A fitted model's guesses for materials that may not exist.

ML-r2SCAN+U and HSE06 run on HfTa3O9 [Cc] finished: second-order elastic constant C66 = 87.7 GPa
ML-r2SCAN+rVV10 run on P41212 MgAs4(100) on Pnma BaCu2Se2(101) finished: interface dipole = -0.13 eV